Estimates, from a fitted model

# ML-estimated refraction index; ML-estimated isotropic shear modulus [GPa]; ML-estimated Debye temperature [K]
Pb0.525Sr0.475Zr0.63Ti0.37O3: 2.37, 66, 395
Mg2CuP2O8: 1.65, 48.1, 533
Zn6Rb2IN7: 2.30, 36.0, 316
I3Au: 2.76, 6.9, 104
Ga5La3O12: 1.94, 59, 452
ZrBr4: 1.98, 6.2, 127
AgGeSN: 2.43, 25.4, 258
RbNF4: 1.39, 5.4, 171
CaMg0.98In0.02SiO4 [Pnma]: 1.64, 59, 653
LaO3Sm: 2.09, 62, 388
CsHTiO3: 1.84, 21.3, 292
Rb2PtBr6: 2.06, 7.0, 124
Ca2CBr2O3: 1.69, 15.0, 250
Ag3Sr2NO6 [P-62m]: 2.01, 21.4, 249
K0.3Li0.7I: 1.82, 8.7, 161
Pb2OS: 3.60, 20.6, 159